Estimated by a model fitted to DFT

3C-SiC in F-43m, Cl on C's site next to interstitial N; ML-DFT-HSE06 (remark: shallow levels aren't counted); (+/0) thermodynamic transition level above the valence band edge: 2.03 eV
monoclinic HfO2 in No. 14, Sr on the Hf site paired with B on the Hf site; ML-estimated DFT-HSE06 (remark: shallow levels aren't counted); (−/3−) thermodynamic transition level above the valence band edge: 2 eV
2H-Se2W, F at an interstitial site paired with C at an interstitial site; surrogate DFT-HSE06 (remark: shallow levels aren't counted); (+/0) thermodynamic transition level above the valence band edge: 1.08 eV
bixbyite O3Y2, Ti on the Y site paired with Ga on the O site; surrogate DFT-HSE06 (remark: shallow levels aren't counted); (6+/4+) thermodynamic transition level above the valence band edge: 1.47 eV
2H-AlN, N-site vacancy paired with Sr on the Al site; estimated DFT-HSE06 (remark: shallow levels aren't counted); (2+/+) thermodynamic transition level above the valence band edge: 1.74 eV
monoclinic O2Zr in No. 14, Mo on the Zr site paired with Ca on the Zr site; ML-predicted DFT-HSE06 (remark: shallow levels aren't counted); (2+/0) thermodynamic transition level above the valence band edge: 0.87 eV
zinc blende InP, P interstitial paired with Al on the In site; ML-estimated DFT-HSE06 (remark: shallow levels aren't counted); (3+/+) thermodynamic transition level above the valence band edge: 0.22 eV
rutile O2Ti, Sn on the Ti site paired with Ga on the Ti site; ML-estimated DFT-HSE06 (remark: shallow levels aren't counted); (+/0) thermodynamic transition level above the valence band edge: 0.31 eV